ZrO₂ with a WZr overlayer was studied in ML-r²SCAN (remark: a learned potential made the glass), where its unrelaxed work of adhesion equals 3.81 J/m2.
Al₂O₃ with an IrRe overlayer was studied in ML-r²SCAN (remark: a learned potential made the glass), where its unrelaxed work of adhesion equals 1.79 J/m2.